Output of a DFT surrogate for materials that may not exist

formula & space group & theory & imaginary dielectric function ε_2 (interband only) at 1 eV \\
\hline
ordered YAs₀.₈P₀.₂ & No. 87 & ML-r²SCAN & 4.4 \\
La₄SnPSe₂ & No. 10 & ML-r2SCAN+rVV10 & 6 \\
MgIrGa & No. 47 & ML-r²SCAN & 5.2 \\
Cu₆Sb₅ & No. 15 & ML-r²SCAN & 53 \\
SrCo4Sb12 & Im-3 & ML-r²SCAN & 12 \\
ZrSnS₂ & No. 166 & ML-r²SCAN & 11 \\
Ta₃Cr₈In & No. 156 & ML-r²SCAN & 51 \\
Sn₈Sb₇Te₁₆As & No. 83 & ML-r2SCAN+rVV10 & 52 \\
Sc4Pt2CuZn & R-3m & ML-r²SCAN & 20 \\
SnMoRu₂ & No. 225 & ML-r²SCAN & 26 \\
SrNi₄C₂ & No. 65 & ML-r²SCAN & 24 \\
Rh₅ZnGa₆ & No. 71 & ML-r²SCAN & 31 \\
NaLaNi₂Sb₂ & No. 164 & ML-r²SCAN & 16 \\
Zr₄CrInC₂ & No. 187 & ML-r²SCAN & 32 \\
BaZr₂Rh₃ & No. 12 & ML-r²SCAN & 33 \\
YIrGe & No. 57 & ML-r²SCAN & 23 \\
Hf₃Pt₂Zn₃ & No. 84 & ML-r²SCAN & 38 \\
BaSc₂TiMn₂B₁₀ & No. 191 & ML-r²SCAN & 25 \\
Sc₃₇Zn₁₆Ga₁₅Co₇ & No. 194 & ML-r²SCAN & 40 \\
NaMnBi2B & P42/nmc & ML-r2SCAN+rVV10 & 17 \\
Ru9Ir2Pd & P4/mmm & ML-r²SCAN & 83 \\
NbNi₂TeO₂ & No. 11 & ML-r2SCAN+rVV10 & 10 \\
V2Ga3Ni2B3 & P-42m & ML-r²SCAN & 31 \\
WPt₅Zn & No. 11 & ML-r²SCAN & 43 \\